Estimated by a model fitted to DFT

Calculations on P-3m1 Mg3Sb2(10-11) on Pnma GeSe(100) with ML-r2SCAN+rVV10 yield a work of separation of 0.47 J/m².
With ML-r2SCAN+rVV10, we obtain for the TaP(001)/Pt(110) interface a work of separation of 5.63 J/m².
With ML-r2SCAN+rVV10, we obtain for the FeAs₂(101)/Cu₂ZnSiTe₄(001) interface a work of separation of 1.05 J/m².
Calculations on the Hf₂Te(001)/TiIr₃(110) interface with ML-r2SCAN+rVV10 yield a work of separation of 3.2 J/m².
With ML-r2SCAN+rVV10, we obtain for the Mo₅Si₃(101)/ErMg(110) interface a work of separation of 3.13 J/m².
Calculations on AgMg(110)/La₂SiO₅(100) with ML-r2SCAN+rVV10 (remark: this method failed a lab check: a work of adhesion's change between two substrates) yield a work of separation of 0.98 J/m².
Calculations on Au(111)/Ta₂Si(101) with ML-r2SCAN+rVV10 (remark: this method has passed no lab check, and failed one on pairs that react) yield a work of separation of 2.99 J/m².
Calculations on the TiGe₂(010)/fcc Co(100) interface with ML-r2SCAN+rVV10 yield a work of separation of 3.6 J/m².
With ML-r2SCAN+rVV10, we obtain for the V₂O₅(001)/CaO₂H₂(0001) interface a work of separation of 0.35 J/m².
Calculations on the YPt₃(110)/CoGe(100) interface with ML-r2SCAN+rVV10 yield a work of separation of 3.53 J/m².
With ML-r2SCAN+rVV10, we obtain for Ni(001)/LaOCl(001) (remark: this method failed a lab check: a work of adhesion's change between two substrates) a work of separation of 0.77 J/m².
Calculations on the LaPt₂(110)/CaNb₂O₆(100) interface with ML-r2SCAN+rVV10 (remark: this method failed a lab check: work of separation) yield a work of separation of 1.75 J/m².